Mg2NbN3(2 2 1) in Cmc21, No. 36, from the bulk band edges
functional: ML-DFT (r2SCAN)
VBM depth below vacuum: 4.97 eV